These calculated values have been blurred a little, so none is exact.

Method: approximate r2SCAN+rVV10 with HSE06 band edges; property: hole barrier; structure: the I41md NbAs (101)/Ia-3d Y3Al5O12 (110) interface (remark: this method failed a lab check: a barrier's change between two metals on one substrate); value: about 4.00 eV.
In this work, the electron barrier from the first layer into the second for the ZnSe0.5625S0.4375–Cd0.625Zn0.375S heterointerface, (001) orientation, at the in-plane lattice constant of ZnSe at the approximate HSE06 + spin-orbit coupling level is -0.56 eV.
For nitrogen in aluminum at 700 K, the approximate r2SCAN segregation energy at the deepest site is about -0.17 eV.
If approximate r2SCAN+rVV10 with HSE06 band edges is used for R-3m Bi2GeTe4(0001) on R-3 ZnTiO3(0001), the resulting conduction offset (film less substrate) is -2.90 eV.
